Approximate values from a learned model for materials that may not exist (not first-principles results):

We ran ML-r2SCAN+rVV10 on amorphous Si72La28 oxynitride with 10% N (remark: a learned potential made the glass) and found that its Young's modulus E is 80 GPa.

We ran ML-r2SCAN+rVV10 on non-crystalline Ti0.57Se0.36Ge0.07 (remark: a learned potential made the glass) and found that its Young's modulus E is 94 GPa.

We ran ML-r2SCAN+rVV10 on glassy Al-B-Ge-Zn-O (cation ratio Al:B:Ge:Zn = 42:40:12:6) (remark: a learned potential made the glass) and found that its Young's modulus E is 84 GPa.

We ran ML-r2SCAN+rVV10 on amorphous Si66B34 oxynitride with 18% N (remark: a learned potential made the glass) and found that its Young's modulus E is 69 GPa.

When non-crystalline Si0.62Ta0.26In0.12 is calculated with ML-r2SCAN+rVV10 (remark: a learned potential made the glass), the Young's modulus E is 124 GPa.

When non-crystalline silicon boron oxynitride (Si0.82B0.18O1.716N0.129) is calculated with ML-r2SCAN+rVV10 (remark: a learned potential made the glass), the Young's modulus E is 65 GPa.

When amorphous Mg37Sr36Ta27 oxide is calculated with ML-r2SCAN+rVV10 (remark: a learned potential made the glass), the Young's modulus E is 82 GPa.

When non-crystalline In0.53Ge0.25Ga0.22O1.63 is calculated with ML-r2SCAN+rVV10 (remark: a learned potential made the glass), the Young's modulus E is 100 GPa.

We ran ML-r2SCAN+rVV10 on non-crystalline hafnium strontium oxynitride (Hf0.86Sr0.14O0.911N0.633) (remark: a learned potential made the glass) and found that its Young's modulus E is 137 GPa.

We ran ML-r2SCAN+rVV10 on non-crystalline Se0.55Ag0.25As0.2 (remark: a learned potential made the glass) and found that its Young's modulus E is 27 GPa.

We ran ML-r2SCAN+rVV10 on non-crystalline Te0.48Ge0.34Si0.18 (remark: a learned potential made the glass) and found that its Young's modulus E is 30 GPa.

When non-crystalline SiTiOx (Si:Ti = 78:22) is calculated with ML-r2SCAN+rVV10 (remark: a learned potential made the glass), the Young's modulus E is 62 GPa.

When a-Fe0.61Zr0.19B0.17Al0.03 is calculated with ML-r²SCAN (remark: a learned potential made the glass; the modulus is about 15% above a fully relaxed glass's), the Young's modulus E is 135 GPa.

We ran ML-r2SCAN+rVV10 on non-crystalline silicon aluminum oxynitride (Si0.65Al0.35O0.611N0.81) (remark: a learned potential made the glass) and found that its Young's modulus E is 188 GPa.

We ran ML-r2SCAN+rVV10 on non-crystalline Bi0.44Ta0.44Al0.12O1.94 (remark: a learned potential made the glass) and found that its Young's modulus E is 70 GPa.

We ran ML-r2SCAN+rVV10 on non-crystalline silicon lutetium aluminum oxynitride (Si0.78Lu0.18Al0.04O1.398N0.328) (remark: a learned potential made the glass) and found that its Young's modulus E is 100 GPa.